# Machine-learning estimates for known or invented materials (not first-principles results)

We ran ML-r²SCAN shifted to the HSE06 gap + spin-orbit coupling on RbSiPo [Pmma] and found that its estimated blueshift of the absorption onset from the bandgap is 0.271 eV. We ran ML-r²SCAN+rVV10 on FrH2Cl3 [C2/c] and found that its energy spacing of the two uppermost valence bands is 0.004 eV.